{"compound": "tetragonal ordered CsGa0.5In0.5Te2", "space_group": "I-4", "method": "ML-r²SCAN+rVV10", "CBM effective mass [mₑ]": 0.47}
{"compound": "orthorhombic InOBr (indium oxybromide)", "space_group": "Pmmn", "method": "ML-r²SCAN+rVV10", "CBM effective mass [mₑ]": 0.29}
{"compound": "hexagonal Na6ZnS4", "space_group": "P63mc", "method": "ML-r²SCAN+rVV10", "CBM effective mass [mₑ]": 0.31}
{"compound": "monoclinic BaZr(PO4)2", "space_group": "C2/m", "method": "ML-r²SCAN", "CBM effective mass [mₑ]": 1.79}
{"compound": "rhombohedral Na2CeI6", "space_group": "R-3", "method": "ML-r²SCAN+rVV10", "CBM effective mass [mₑ]": 41}
{"compound": "monoclinic Sr4Bi3SbO12", "space_group": "C2/m", "method": "ML-r²SCAN", "CBM effective mass [mₑ]": 0.52}
{"compound": "triclinic RbMnO2", "space_group": "P-1", "method": "ML-r²SCAN+U", "CBM effective mass [mₑ]": 3.4}
{"compound": "monoclinic InAlI3", "space_group": "P21/c", "method": "ML-r²SCAN+rVV10", "CBM effective mass [mₑ]": 0.95}